Surrogate-model predictions

| compound | functional | remark | work of separation [J/m²] |
|---|---|---|---|
| Al(001) on SiC(10−10) (4H structure) | estimated r2SCAN+rVV10 | this method failed its lab check | 2.95 |
| ε-Cu₁₅Si₄(110)/α-Al(110) junction | estimated r2SCAN+rVV10 | - | 2.84 |
| orthorhombic ScGe₂(021)/D88 Ti₅Si₃(101̄1) junction | estimated r2SCAN+rVV10 | - | 2.93 |
| cubic Ca(111)/hexagonal YCu₅(101̄0) junction | estimated r2SCAN+rVV10 | - | 2.02 |
| tetragonal Mo₅Ge₃(101)/cubic Rb₂Se(111) junction | estimated r2SCAN+rVV10 | this method failed a lab check: work of separation | 0.93 |
| cubic CoAl(100)/β-BeO₂H₂(001) junction | estimated r2SCAN+rVV10 | this method failed a lab check: work of separation | 1.12 |
| cubic ScNiBi(110)/cubic CaF₂(110) junction | estimated r2SCAN+rVV10 | - | 0.81 |
| cubic GaP(110)/cubic CaTe(100) junction | estimated r2SCAN+rVV10 | - | 0.32 |
| R-3m PtCoO2(0001) on Fddd TiGe2(111) | estimated r2SCAN+rVV10 | - | 4.65 |
| cubic Ge(110)/trigonal Se(101̄0) junction | estimated r2SCAN+rVV10 | - | 0.68 |
| tetragonal InBi(102)/L12 VIr₃(111) junction | estimated r2SCAN+rVV10 | - | 2.15 |
| cubic IrP₃(100)/cubic KMgF₃(100) junction | estimated r2SCAN+rVV10 | - | 0.29 |
| P4/mbm Nb3Si2(100) on Fd-3m YIr2(100) | estimated r2SCAN+rVV10 | - | 4.33 |
| hexagonal TaSi₂(101̄0)/cubic InP(110) junction | estimated r2SCAN+rVV10 | this method failed a lab check: work of separation | 1.86 |
| cubic NiAl(110)/enargite Cu₃AsS₄(010) junction | estimated r2SCAN+rVV10 | this method failed a lab check: work of separation | 1.78 |
| tetragonal Nb₄N₅(001)/orthorhombic antiperovskite Sr₃SiO(100) junction | estimated r2SCAN+rVV10 | this method failed a lab check: work of separation | 1.57 |
| cubic Ba₃SnO(100)/orthorhombic AlInN₂(010) [wurtzite (10-10)] junction | estimated r2SCAN+rVV10 | this method failed a lab check: work of separation | 2.02 |
| rhombohedral RbTbS₂(101̄4)/cubic CdTe(111)B junction | estimated r2SCAN+rVV10 | - | 0.52 |
| tetragonal ZrS(001)/rhombohedral B(011̄2) junction | estimated r2SCAN+rVV10 | this method failed a lab check: work of separation | 1.59 |
| hexagonal NbN(101̄0)/tetragonal InGaAs₂(001) [zincblende (100)] junction | estimated r2SCAN+rVV10 | this method failed a lab check: work of separation | 0.9 |
| P63/mmc Tm(0001) on Pm-3m YAg(111) | estimated r2SCAN+rVV10 | - | 2.46 |
| cubic ScPt(111)/rutile RuO₂(101) junction | estimated r2SCAN+rVV10 | - | 4.04 |
| cubic SrPd₂(100)/cubic V₃Sn(100) junction | estimated r2SCAN+rVV10 | - | 2.86 |
| cubic ZrB₁₂(100)/hcp Er(0001) junction | estimated r2SCAN+rVV10 | - | 4.29 |